Estimates for ideal, clean interfaces

When Lu (101̄0) (P6₃/mmc) on an Y₄C₅ (110) (Pbam) substrate is calculated with estimated r²SCAN+rVV10, the work of separation is 2.38 J/m².